A fitted model's guesses for known or invented materials.

LiF(100) on top of Bi₂MgO₆(110) | ML-r²SCAN+rVV10 with HSE06 band edges | valence offset (film less substrate) -1.69 eV
Cr₂Si₅(0001) surface (P3̄m1) | an ML model of the study of adsorption in HSE06+D4 (starting from r²SCAN's structures) | adsorption energy of H by HSE06+D4 -0.33 eV
Ca₆N₃HCl₂ (P3̄m1) | ML-r²SCAN | mean electron mass 1.01 m_e
Be in Rh at 550 K | ML-r²SCAN | free energy of segregation to grain boundaries -0.60 eV